ML-DFT-r2SCAN predicts that InGaSe3S2 in Cc has a shear modulus μ of 11.7 GPa.

ML-DFT-r2SCAN predicts that GdSiBO5 in R-3m has a shear modulus μ of 92 GPa.